Estimates from a network trained on simulations (not first-principles results)

formula	symmetry	system	functional	remark	result
Ca2Zn3CuAg4Sn3	C2/m	-	ML-r2SCAN	-	bulk elastic modulus 68 GPa
YAg2Ga2 intermetallic	I4/mmm	(112) slab	ML-r2SCAN	-	E_vac − EF 4.2 eV
Pt (001)/Ta-terminated TaN (0001) (ε-TaN type)	-	-	ML-r2SCAN+rVV10	this method failed a lab check	interfacial cleavage energy 6.5 J m-2
Co–Mo–B–P glass (65 at.% Co, 17 at.% Mo, 7 at.% B and 11 at.% P)	-	-	ML-r2SCAN	a learned potential made the glass	energy of formation ΔEf 0.0 eV/atom
sodium tantalum telluride NaTaTe2	P63/mmc	(20-21) slab, from the bulk band edges	ML-HSE06	-	ionisation energy 4.0 eV
MgCl2 (0001) on a CaMg2As2 (0001) substrate	-	-	ML-r2SCAN+rVV10 with HSE06 band edges	-	valence band offset ΔEv (positive if lower in the substrate) -5.7 eV
Mg2Zn9Ru intermetallic	I-42m	-	ML-r2SCAN	-	bulk elastic modulus 96 GPa
zinc thioaluminate	R3m	-	ML-r2SCAN+rVV10	-	average lattice thermal conductivity κL at 300 K without isotope scattering (Boltzmann transport equation, r2SCAN) 10 W/(m K)
Y8GaPd2 intermetallic	Pbca	-	ML-r2SCAN	-	formation energy -0.5 eV/atom
UO2(TeO4)	P21/c	-	ML-r2SCAN	-	modulus of elasticity in shear 34 GPa
H24C16N3ClO8	P-3	-	ML-r2SCAN+rVV10	-	electron effective mass m* 9 m_0
AlGaN (25% Al)/In0.125Al0.3125Ga0.5625N heterojunction, strained to GaN (0001)	-	-	ML-HSE06 + SOC	this method failed a lab check	valence band offset ΔEv (positive if lower in the second layer) -0.1 eV
largely disordered TiLa–a-HfO2 interface, with 4.5 O/nm² at the interface	-	-	ML-r2SCAN	a learned potential made the glass; this method failed a lab check	effective work function 3.3 eV
Fe–Si–B–P glass (74 at.% Fe, 5 at.% Si, 5 at.% B and 16 at.% P)	-	-	ML-r2SCAN	a learned potential made the glass	mass density 7.0 g cm⁻³
RbLiVAsO6	Cm	-	ML-r2SCAN	-	total (electronic + ionic) dielectric constant 8
Zr8Sc2Bi3C2	C2/m	(113) surface	ML-r2SCAN+rVV10	-	surface energy γ 1.5 J m-2
crystalline HfW–a-HfO2 interface, with 2 O/nm² at the interface	-	-	ML-r2SCAN	a learned potential made the glass	unrelaxed W_sep 3.7 J m-2
amorphous SiLaMgOx (Si:La:Mg = 50:38:12)	-	-	ML-r2SCAN	a learned potential made the glass	estimated bandgap energy with band tails included 4.5 eV
Fe (110)/anti-anatase-type Mo2N (100)	-	-	ML-r2SCAN+rVV10	this method failed a lab check	interfacial cleavage energy 4.0 J m-2
MoFe4 intermetallic	Fmmm	(131) slab	ML-RPBE	-	energy of nitrogen adsorption with the revised Perdew–Burke–Ernzerhof (RPBE) functional -1.2 eV
CsAcGeS4	P21/m	-	ML-r2SCAN+rVV10	-	estimated band-gap energy 2.9 eV
amorphous ZnAlLaZrOx (Zn:Al:La:Zr = 65:18:11:6)	-	-	ML-r2SCAN+rVV10	a learned potential made the glass	E 94 GPa
barium americium tantalum oxide Ba3AmTa2O9	P-3m1	-	ML-HSE06	-	estimated band-gap energy 0.2 eV
Sr6Pd2In intermetallic	P2221	-	ML-r2SCAN	-	bulk elastic modulus 23 GPa